Estimates for ideal, clean interfaces

ML-estimated r2SCAN+rVV10 gives the tetragonal AlGaAs2(100) [zincblende (110)]/perovskite PrScO3(001) interface a work of separation of 1.9 J/m2.

ML-estimated r2SCAN+rVV10 predicts that the orthorhombic W2C(101)/bcc Na(111) interface has a work of separation of 1.6 J/m2.

ML-estimated r2SCAN+rVV10 gives the cubic ScAl3(100)/hexagonal NbN(10-12) interface a work of separation of 3.8 J/m2.

ML-estimated r2SCAN+rVV10 predicts that the InSe(0001) [P6_3/mmc]/trigonal SrMg2N2(10-11) interface has a work of separation of 0.4 J/m2.

ML-estimated r2SCAN+rVV10 predicts that the cubic Co2MnSi(111)/trigonal CaMg2As2(0001) interface (remark: this method failed a lab check: work of separation) has a work of separation of 1.9 J/m2.

ML-estimated r2SCAN+rVV10 gives the tetragonal Co2B(101)/tetragonal W5Si3(100) interface a work of separation of 3.1 J/m2.

ML-estimated r2SCAN+rVV10 gives Pm-3m LaPd3(100) on P-3m1 PdTe2(0001) a work of separation of 2 J/m2.

ML-estimated r2SCAN+rVV10 predicts that the wurtz-stannite Cu2ZnSiS4(010)/rhombohedral CaCN2(11-20) interface has a work of separation of 0.5 J/m2.

ML-estimated r2SCAN+rVV10 gives Zn(0001)/Nb2O5(110) (B-type pentoxide structure) (remark: this method failed a lab check: a work of adhesion's change between two substrates) a work of separation of 0.7 J/m2.

ML-estimated r2SCAN+rVV10 gives the cubic Ir(111)/tetragonal MgF2(101) interface (remark: this method failed a lab check: work of separation) a work of separation of 0.7 J/m2.

ML-estimated r2SCAN+rVV10 gives the tetragonal Pt3Ge(101)/rhombohedral MgPSe3(0001) interface (remark: this method failed a lab check: work of separation) a work of separation of 0.7 J/m2.